At the ML-HSE06 with spin-orbit coupling where it matters, averaged at 300 K, over all directions level, CaBeAlCN in #2 shows a HSE06 mean hole effective mass mh* of 0.67 m_0.
According to ML-r2SCAN and r2SCAN+rVV10, sodium chloride in #225 has a total (electronic + ionic) dielectric constant of 5.30.
At the ML-r2SCAN level, a film of Pd3Ni on amorphous hafnium silicate (remark: a learned potential made the glass) shows an unrelaxed Wad of 0.84 J/m².
At the ML-HSE06 level, Li2CaFe4O8 in #64 shows an estimated bandgap energy of 3.64 eV.